ML-r²SCAN predicts that cubic LaMn<sub>3</sub>N (Pm-3m) has a perceptual lightness L* of 74.3.

ML-r2SCAN+rVV10 shifted to the HSE06 gap gives monoclinic F<sub>9</sub>OSbW (P2<sub>1</sub>/c) an estimated onset energy in excess of the band gap E<sub>g</sub> of 0.052 eV.

ML-HSE predicts that Ra2WO4 (P21/c) has a sub-gap reflectivity R of 0.128.

ML-r2SCAN+U gives cubic FeF<sub>2</sub> (iron difluoride) (Fd-3m) (at 300 K) a lattice thermal conductivity at a grain size of 100 nm of 5.0 W/m-K.